Surrogate-model predictions

surrogate r2SCAN+rVV10 run on calcium hydride bromide (001) [P4/nmm]/sodium lutetium sulfide (10-14) [R-3m] junction finished: work of separation = 0.5 J/m²
surrogate r2SCAN+rVV10 run on Pm-3m TmIn3(100) on Pm-3m BaZrO3(100) (remark: this method failed a lab check: work of separation) finished: work of separation = 1.2 J/m²